Machine-learning estimates, not calculations

crystal	functional	remark	work of separation W_sep [J m-2]
Au(111) on Al-ended LiAlO2(101) (γ-LiAlO2 structure)	estimated r2SCAN+rVV10	this method failed a lab check: a work of adhesion's change between two substrates	0.82
Nb3B4(001) [Immm]/NiSb2(010) [Pnnm] interface	estimated r2SCAN+rVV10	-	2.71